YTi3Co2SbIr2 (P-4m2) by ML-PBEsol -> electron-phonon resistivity at 300 K 78 μΩ-cm
AgNa2I3 (Pnma) by ML-HSE06 -> predicted band gap E_g 3.76 eV
Pb(001) bonded to Mo2B(101) by ML-r²SCAN+rVV10 (remark: this method failed a lab check) -> interfacial work of separation 2.30 J m⁻²
Au6MgH12 (P3m1), neutral Au vacancy, Au-rich by ML-r²SCAN+rVV10 -> energy of formation -0.06 eV
ordered In0.5Al0.5P (R3m), Al_In + In_Al antisite pair, charge: 0 by ML-r²SCAN+rVV10 -> site-exchange energy for two neighboring atoms -0.20 eV
AgCo8Zn3 (R3m), (11-20) face by ML-r2SCAN -> surface formation energy 1.84 J m⁻²
VRh3 on c-BN(110) by ML-r²SCAN with HSE06 band edges (remark: this method failed a lab check) -> electron Schottky barrier 3.12 eV
PdIn on CdZnTe2(110) by ML-r²SCAN with HSE06 band edges (remark: this method failed a lab check) -> electron Schottky barrier 0.65 eV
Sr2SiScO6 (P21/c) by ML-r2SCAN -> plasma frequency 1.33 eV
Ibam SiSe2(100) on Fd-3m C(111) by ML-r²SCAN+rVV10 with HSE06 band edges -> valence-band offset (SiSe2 minus C) 0.25 eV
FeGe on Si(110) by ML-r²SCAN with HSE06 band edges (remark: this method failed a lab check) -> electron Schottky barrier 0.45 eV
β-AlIn0.5Ga0.5O3/β-Al0.5In0.5GaO3 interface, (010) orientation, at the in-plane lattice constant of β-Al0.25In0.25Ga1.5O3 by an ML model of a dielectric-dependent hybrid with spin–orbit coupling (remark: this method failed a lab check) -> conduction-band offset (β-Al0.5In0.5GaO3 minus β-AlIn0.5Ga0.5O3) -0.14 eV
RhAuAg2S4 (Pbam) by ML-HSE06 with spin-orbit coupling where it matters, averaged at 300 K, over all directions -> ⟨m_h*⟩ (HSE06) 0.93 m0
wurtz-stannite copper zinc silicon sulfide by ML-HSE06 -> ε_inf 5.93
silver pyrosulfate (C2/c) by ML-r²SCAN+rVV10 -> predicted band gap E_g 2.84 eV
a-Si25Se42Te33 by ML-r²SCAN+rVV10 (remark: a learned potential made the glass) -> Young's modulus E 13.2 GPa
Ru3O4 (P-1), O vacancy diffusion, path: the easiest by ML-r²SCAN on a learned potential's paths -> migration barrier E_m 2.07 eV
amorphous 75.8SiO2-22.4La2O3-1.9Al2O3 (mol%) by ML-r2SCAN (remark: a learned potential made the glass) -> formation energy -3.24 eV/atom
Bi3Co4Y4Sb (P6/mcc) by ML-r²SCAN+rVV10 -> shear modulus μ 47.5 GPa
CaHfSb2 (R-3m) by ML-r²SCAN+rVV10 -> plasma frequency 2.52 eV
a-Ge0.91Ta0.09O1.564N0.32 by ML-r2SCAN (remark: a learned potential made the glass) -> formation energy -1.89 eV/atom
bilayer FePu2N2S2 by ML-r²SCAN+rVV10 (remark: this method failed a lab check) -> work of adhesion 0.382 J m⁻²
SbAs3 (Pmmn), (010) face by ML-RPBE -> nitrogen adsorption energy calculated with the RPBE functional 1.85 eV
V2AlC(0001) (P63/mmc) on a BN(0001) (P63/mmc) substrate, fit 2 by ML-r²SCAN+rVV10 with HSE06 band edges (remark: this method failed a lab check) -> electron Schottky barrier 2.07 eV
LiZn7Mo8O32 (P4/mmm), (113) surface by an ML model of the study of adsorption in HSE06 (starting from r²SCAN's structures) -> adsorption energy E_ads of Cl at the HSE06 level 0.54 eV
Re on Si(001), with segregated In by ML-r2SCAN -> energy per unit interface area 1.15 J m⁻²
a-Ge41Si19Te18S22 by ML-r²SCAN+rVV10 (remark: a learned potential made the glass) -> Young's modulus E 42.4 GPa
amorphous 49.1Bi2O3-27.3Nb2O5-18.2TiO2-5.5Al2O3 (mol%) by ML-r2SCAN (remark: a learned potential made the glass) -> low-frequency dielectric constant 27.2
CaAg(001) (Cmcm) covered by V3Sn(100) (Pm-3n) by ML-r²SCAN+rVV10 (remark: this method failed a lab check) -> interfacial work of separation 2.09 J m⁻²
a-Te63Al20Nb17 by ML-r2SCAN (remark: a learned potential made the glass) -> ρ 5.13 g/cc
Ni5Sc3La2 (P4/nmm) by ML-r2SCAN -> shear modulus μ 23.8 GPa
In0.125Al0.875As0.375Sb0.625/In0.6875Ga0.3125As0.4375Sb0.5625 interface, (110) orientation, at the in-plane lattice constant of InP by ML-HSE06 with spin–orbit coupling (remark: this method failed a lab check) -> valence-band offset (In0.125Al0.875As0.375Sb0.625 minus In0.6875Ga0.3125As0.4375Sb0.5625) -0.51 eV